Estimates for ideal, clean interfaces

Formula	Method	Remark	Work of separation W_sep [J/m^2]
Sr2Ta2O7(010) grown on DyCl3(010)	ML-r2SCAN+rVV10	-	0.3
I4/m Ti5Se4(110) on Fm-3m HfC(100)	ML-r2SCAN+rVV10	-	1.5
bcc W(110) grown on GdGaO3(100)	ML-r2SCAN+rVV10	this method failed a lab check: work of separation	2.3
Ti4O5(100) grown on Au(110)	ML-r2SCAN+rVV10	-	2.3
PdTe(10-10) grown on Sr2Ru3O10(100)	ML-r2SCAN+rVV10	-	0.7
TaAs(001) grown on DyCl3(010)	ML-r2SCAN+rVV10	this method failed a lab check: work of separation	0.9
Ti3AlN(110) grown on FeAs2(101)	ML-r2SCAN+rVV10	this method failed a lab check: work of separation	3.8
CoPt(100) grown on Gd3GaO6(110)	ML-r2SCAN+rVV10	this method failed a lab check: work of separation	1.7
TiO2(110) [P42/mnm] grown on BaZnO2(10-10)	ML-r2SCAN+rVV10	-	2
Ag(111) grown on YRh2(100)	ML-r2SCAN+rVV10	-	2.4
Pt3Si(10-1) grown on Sb2Se3(101)	ML-r2SCAN+rVV10	this method failed a lab check: work of separation	1.1
P6/mmm YCu5(10-10) on Fm-3m ZrN(100)	ML-r2SCAN+rVV10	-	2.4
Gd3NbO7(100) grown on AlSb(110)	ML-r2SCAN+rVV10	-	1.6
P4/nmm Ta2Se(001) on Pm-3m ZrRh3(111)	ML-r2SCAN+rVV10	-	1.7
CsPbCl3(110) grown on MgGeN2(010)	ML-r2SCAN+rVV10	-	0.6
Zn(0001)/X1 oxyorthosilicate-structured La2SiO5(−101) interface	ML-r2SCAN+rVV10	this method failed a lab check: a work of adhesion's change between two substrates	0.7
Cd(10-11) grown on cubic ZrO2(110)	ML-r2SCAN+rVV10	this method failed a lab check: work of separation	0.8
Pm-3n W(111) on Fd-3m LaMg2(111)	ML-r2SCAN+rVV10	-	3.4
Fm-3m NiSi2(111) on P42/nmc Nb4O5(201)	ML-r2SCAN+rVV10	-	1.7
P-62m Pd2Ge(11-21) on P4/mbm Mo3B2(100)	ML-r2SCAN+rVV10	-	3.7
Fe3O4(100) grown on PbS(110)	ML-r2SCAN+rVV10	this method failed a lab check: work of separation	0.8
P63/mmc AlTi4N3(0001) on I41md NbAs(001)	ML-r2SCAN+rVV10	-	4.5
ScPt(110) grown on MgAl2O4(110)	ML-r2SCAN+rVV10	this method failed a lab check: work of separation	1.8
Fm-3m TbTe(100) on Pnma BiF3(010)	ML-r2SCAN+rVV10	this method failed a lab check: work of separation	1.2